Formula & Space group & System & Method & Remark & Result \\
\hline
Ag1 Ca2 Ni1 & Pmma & - & ML-r2SCAN & - & plasma frequency ωp 4.2 eV \\
ML α-In2Se3 (tetrahedral In down) contacted by MoSi2(110) & - & - & ML-r2SCAN+rVV10 with HSE06 band edges & this method failed a lab check & electron injection barrier 0.1 eV \\
Pnma PdGe(101)/Pm-3m HfIr3(110) stack & - & - & ML-r2SCAN+rVV10 & this method failed a lab check & work of separation 4.1 J m-2 \\
FeH2AsO3 & Pna21 & (310) surface, from the bulk band edges & ML-HSE06 & - & ionisation energy 7.2 eV \\
Fr2 O9 Si2 Sn1 Ti1 & P-1 & - & ML-r2SCAN & - & heat of formation -2.7 eV atom⁻¹ \\
Al2 In1 Se3 & C2/m & - & ML-r2SCAN+D4 & - & average LTC at 300 K excluding isotope scattering, from r2SCAN Boltzmann transport calculations 6 W/(m K) \\
Cs1 Cu1 Li4 Se8 Th1 & P212121 & neutral Th-site vacancy (V_Th), Th-rich & ML-r2SCAN & - & E_f 8.0 eV \\
As3 Sb1 Si2 Zn2 & C2 & Li incorporated on the Zn sublattice (Li_Zn) & ML-HSE06 & further charges may be stable & E(0/-) - E_VBM 0.0 eV \\
In1 Lu3 & P63/mmc & - & ML-r2SCAN & - & plasma frequency ωp 3.0 eV \\
N16 Sr23 (01-1) surface & P1 & - & ML-r2SCAN & - & surface energy per unit area 0.6 J m-2 \\
Pd(111) deposited on TeO2(100) (paratellurite type) & - & - & ML-r2SCAN+rVV10 with HSE06 band edges & - & electron injection barrier 2.1 eV \\
a-ZrO2/Be3W interface & - & - & ML-r2SCAN & a learned potential made the glass; this method failed a lab check & EWF 3.8 eV \\
SrScIO6 & P312 & (0001) surface & ML-r2SCAN & - & surface energy per unit area 0.9 J m-2 \\
Na4 O22 P6 Zn5 & P21/c & - & ML-HSE06 & - & predicted band gap 6.0 eV \\
Al1 C1 Ge1 Ho3 N1 & P-1 & - & ML-r2SCAN & - & shear modulus 75 GPa \\
Ge1 H2 O4 Pu2 & Pnma & H on the O site (H_O) & ML-r2SCAN with HSE06 band edges & further charges may be stable & E(0/-) - E_VBM 1.7 eV \\